Rough figures, taken from calculations and perturbed at random.

Result for Mg on Al's site next to O on N's site in wurtzite AlN (P63mc), approximate DFT (r2SCAN) level, lowest energy found relative to the nearest pair (charge 0, 3.08 Å apart): 0.72 eV.
In approximate DFT (r2SCAN), the lowest energy found relative to the nearest pair (charge -4, 4.48 Å apart) associated with substitutional C on the O site paired with substitutional Sr on the Hf site in HfZrO$_4$ (Pc, ordered alloy) is -0.8 eV.
In approximate DFT (r2SCAN), the lowest energy found relative to the nearest pair (charge +2, 4.9 Å apart) associated with substitutional Se on the P site paired with substitutional Si on the In site in cubic InP (F$\bar{4}$3m) is about -0.36 eV.
The lowest energy found relative to the nearest pair (charge -3, 4.05 Å apart) for substitutional C on the O site paired with substitutional La on the Zr site in monoclinic ZrO$_2$ (P2$_1$/c), according to approximate DFT (r2SCAN), is about -0.57 eV.
As for substitutional Al on the Zn site paired with substitutional Al on the Zn site in cubic ZnS, the lowest energy found relative to the nearest pair (charge +2, 5.39 Å apart) with approximate DFT (r2SCAN) comes out at -0.05 eV.
If approximate DFT (r2SCAN) is used for substitutional Y on the La site paired with substitutional Y on the La site in A-type La$_2$O$_3$, the resulting lowest energy found relative to the nearest pair (charge 0, 5.51 Å apart) is -0.13 eV.
In the case of substitutional N on the O site paired with substitutional Sn on the Hf site in m-HfO$_2$, the lowest energy found relative to the nearest pair (charge -1, 4.36 Å apart) from approximate DFT (r2SCAN) is 0.44 eV.
This section concerns a substitutional Ga impurity paired with a substitutional P impurity in Ge-I, whose lowest energy found relative to the nearest pair (charge 0, 4.01 Å apart) in approximate DFT (r2SCAN) is 0.33 eV.
Modelling a substitutional Bi impurity paired with a substitutional In impurity in diamond-cubic Ge with approximate DFT (r2SCAN), one finds that the lowest energy found relative to the nearest pair (charge 0, 4.71 Å apart) is 0.18 eV.
We report the approximate DFT (r2SCAN) lowest energy found relative to the nearest pair (charge 0, 3.64 Å apart) for substitutional F on the O site paired with substitutional Li on the Mg site in B1 MgO as 0.56 eV.
With exchange and correlation described by approximate DFT (r2SCAN), the lowest energy found relative to the nearest pair (charge 0, 4.56 Å apart) for substitutional Ga on the Zn site paired with substitutional Li on the Zn site in wurtzite ZnO (P6$_3$mc) is 0.17 eV.
At the approximate DFT (r2SCAN) level, the lowest energy found relative to the nearest pair (charge +2, 4.3 Å apart) for substitutional F on the O site paired with substitutional Si on the In site in cubic In$_2$O$_3$ is about 0.52 eV.
In the case of Al on Ge's site next to Sb on Ge's site in diamond-cubic Ge (Fd-3m), the lowest energy found relative to the nearest pair (charge 0, 5.68 Å apart) from approximate DFT (r2SCAN) is 0.4 eV.
The lowest energy found relative to the nearest pair (charge -1, 4.77 Å apart) that approximate DFT (r2SCAN) assigns to substitutional C on the S site paired with substitutional Cl on the S site in 2H-MoS$_2$ (P6$_3$/mmc) is 0.94 eV.
Q: What is the approximate DFT (r2SCAN) lowest energy found relative to the nearest pair (charge 0, 4.5 Å apart) for Al on Ga's site next to Al on Ga's site in wurtzite GaN (P63mc)? A: about 0.10 eV.
In approximate DFT (r2SCAN), the lowest energy found relative to the nearest pair (charge 0, 4.34 Å apart) associated with substitutional F on the O site paired with substitutional Mg on the Al site in rhombohedral LaAlO$_3$ (R$\bar{3}$c) is 0.11 eV.
In the case of a substitutional B impurity paired with a substitutional In impurity in α-Ge, the lowest energy found relative to the nearest pair (charge -2, 4.71 Å apart) from approximate DFT (r2SCAN) is 0.05 eV.
